Estimated by a model fitted to DFT

According to estimated HSE06, the Y_Ge-Mn_i complex in rutile GeO2 has a stabilization energy of the pair in Y_Ge(-1) + Mn_i(+3) → Y_Ge–Mn_i(+2) of 1.71 eV.